Approximate values from a learned model for real and hypothetical materials (not simulated directly):

When AlLaW2O8 [P-3m1] is calculated with ML-r2SCAN+U, the optical dielectric constant is 3.62.